# Estimates from a network trained on simulations for materials that may not exist (not first-principles results)

crystal & symmetry & theory & transverse contraction ratio \\
\hline
CuPt$_{3}$O$_{8}$ & P6$_{3}$mc & ML-r²SCAN & 0.31 \\